Formula & Symmetry & Functional & Predicted band gap [eV] \\
\hline
Pd14Ag4Hg16Cd15Se10 & P-4m2 & ML-HSE06 & 0.00 \\
Al5Ga2Sb2As5 & I-4m2 & ML-HSE06 & 1.50 \\
Ca3Al2O6 & P21 & an ML model of an optimally tuned hybrid & 6.99 \\
Zr2Rh4Pd2B & I4/mmm & ML-HSE06 & 0.00 \\
ZnAlF5 & C2/c & ML-DD-r2SCANH with spin-orbit coupling & 11.26 \\
As23NbSi8S48 & Pm & ML-HSEsol & 1.15 \\
SnPbO4 & P2/c & ML-HSE06 & 1.64 \\
Rb2CeBr4Cl2 & C2/m & ML-HSE06 & 2.61 \\
Cu3TaSe2S2 & Pmn21 & ML-HSE06 & 2.41 \\
ThH2Se & Pmmn & ML-HSE06 & 2.27 \\
K3IrF6 & P21/c & ML-HSE06 & 4.82 \\
Rb4CsNaBi2 & P-6m2 & ML-HSE06 & 0.26 \\